Estimated by a model fitted to DFT

When interstitial K next to interstitial N in silicon is calculated with estimated HSE06 (remark: shallow levels aren't counted), the +1/0 thermodynamic level (from VBM) is 0.31 eV.